Estimates, from a fitted model

compound | ML-estimated heat conductivity [W/(m K)]
AgCdScTe3 is 0.70
SbSe₃Tl₃ is 0.32
Sr2YbBi2 is 1.2
Zn0.84Be0.028Ba0.012Mg0.12Se is 3.0
CuCr₀.₈Er₁.₂S₄ is 1.7
NdO₁₆S₂SbV₆ is 1.8
InN0.43As0.57 [F-43m] is 12
Ca2As is 2.5
GaRhZr is 9
Si(SO3)2 is 5.5
ClCoO₆PrS₂ is 2.0
LiNdO₂ is 2.5
PrNi2As2 [I4/mmm] is 15
CdPd₂S₈Y₂ is 2.0
AlGd₃O₆ [Cmc2₁, #36] is 3.0
AlB₅Na₂O₁₀ is 3.0